amorphous Al0.29La0.27Si0.23Mg0.21O1.51
functional: an ML model of a learned potential
mass density: 3.96 g/cc